compound, space group, case, theory, remark, (0/-) CTL above the VBM [eV]
NbS3, P21/c, N substituting for S (N_S), ML-DD-RSH-CAM, further charges may be stable, 0.98
BaSe, Fm-3m, As substituting for Se (As_Se), ML-r²SCAN+rVV10 with HSE06 band edges, further charges may be stable, 1.39
C13H11NNiO6, P-1, Ta on H's site, ML-DD-RSH-CAM, further charges may be stable, 4.18
SiSe2O6, P21/c, O vacancy (V_O), ML-r²SCAN with HSE06 band edges, further charges may be stable, 4.90
Si2Te3S, Cm, F on S's site, ML-HSE06, further charges may be stable, 1.14
Be5Si2P6, C2/m, Fe substituting for Be (Fe_Be), ML-HSE06, further charges may be stable, 1.28
AlInAg2Te4, I-4, Mn substituting for In (Mn_In), ML-HSE06, further charges may be stable, 0.04
AlCoNbLi, F-43m, Al vacancy (V_Al), ML-HSE06, further charges may be stable, 0.40
Cd3Mg2TeS4, I-4m2, Te vacancy (V_Te), ML-r²SCAN+rVV10 with HSE06 band edges, further charges may be stable, 1.30
ZnSiAsP, Cc, Al substituting for Si (Al_Si), ML-HSE06, further charges may be stable, 0.03
2H epsilon-GaSe, -, I substituting for Se (I_Se), ML-HSE06, further charges may be stable, 1.45
SrHgSn2As4, I-4, Li on Hg's site, ML-r²SCAN+rVV10 with HSE06 band edges, further charges may be stable, 0.01